Machine-learning estimates, not calculations

Task: estimate the surrogate HSE06 result for Ge on Si's site next to Sc on Si's site in diamond cubic Si (Fd-3m) (remark: shallow levels aren't counted).
Answer: transition level above valence band (0/-1) 0.32 eV

Q: What does estimated HSE06 give for Fe on Sn's site next to Li on Sn's site in litharge-type SnO?
A: The binding energy when E_F lies at the valence band's top is 0.42 eV.

Q: What does estimated HSE06 give for the Fe_Ga-H_i pair in zinc-blende GaAs?
A: The binding energy of the neutral pair is 1.8 eV.

Q: What does ML-predicted HSE06 give for the nearest-neighbour configuration of the N_i defect and interstitial Li in monoclinic HfO2 (remark: shallow levels aren't counted)?
A: The +2/0 ionization level above the VBM is 2.24 eV.

Task: estimate the ML-estimated HSE06 result for the 1NN complex of F substituting for N with an extra N atom between lattice sites in wurtzite GaN (remark: shallow levels aren't counted).
Answer: +2/+1 level relative to the VBM 0.32 eV

Q: What does ML-r2SCAN give for O-site Cl with an adjacent O vacancy, q = +1 in rock-salt MgO?
A: The migration energy is 4.78 eV.

Task: estimate the surrogate HSE06 result for S in place of one O atom paired with a W atom occupying a Ga site in InGaZnO4 (P2/m) (an ordered alloy).
Answer: binding energy (positive if they attract) (S_O(0) + W_Ga(+1) → S_O–W_Ga(+1)) 0.06 eV

Task: estimate the ML-estimated HSE06 result for substitutional P on the Ti sublattice paired with an extra, interstitial Mn atom in rutile (TiO2).
Answer: binding energy for P_Ti(+1) + Mn_i(+1) → P_Ti–Mn_i(+2) 0.54 eV